formula  symmetry  functional  result
SrY2Al3  P4/mmm  ML-r²SCAN  interband imaginary permittivity ε″ at 1 eV 20.7
BaMgNi4Si2  P-6m2  ML-r²SCAN  imaginary part of the relative permittivity at 633 nm 11.8